Estimates for ideal, clean interfaces

We ran surrogate r2SCAN+rVV10 on Bi2Ru2O7(100) (Fd-3m) on a Ni2Si(100) (Pnma) substrate and found that its interfacial work of separation is 2.13 J m⁻².

When TaB2(10-12) (P6/mmm) on a NiSi(111) (Pnma) substrate is calculated with surrogate r2SCAN+rVV10, the interfacial work of separation is 4.04 J m⁻².

When P-6m2 TaN(10-10) on C2/m As2Te3(100) is calculated with surrogate r2SCAN+rVV10 (remark: this method failed a lab check: work of separation), the interfacial work of separation is 0.32 J m⁻².

We ran surrogate r2SCAN+rVV10 on CaZrO3(100) (Pnma) on a Ga2Se3(010) (Cc) substrate and found that its interfacial work of separation is 1.03 J m⁻².